# Learned estimates of DFT results for real and hypothetical materials

ML-r²SCAN+rVV10 predicts that P-4m2 AlGaAs2(100) [zincblende (110)] on Fd-3m MgAl2O4(110) (remark: this method failed a lab check) has a work of separation of 1.5 J/m².